Surrogate-model predictions

- film of ThRh3(100) on Cu2S(101): surrogate r2SCAN+rVV10 (remark: this method failed a lab check: work of separation) work of separation 3.12 J/m²
- film of NiGe(001) on Hf2Ge(101): surrogate r2SCAN+rVV10 work of separation 3.13 J/m²
- film of ZrH2(112) on Sr2Nb2O7(010): surrogate r2SCAN+rVV10 (remark: this method failed a lab check: work of separation) work of separation 1.54 J/m²
- film of IrO2(101) on fcc Co(111): surrogate r2SCAN+rVV10 work of separation 3.31 J/m²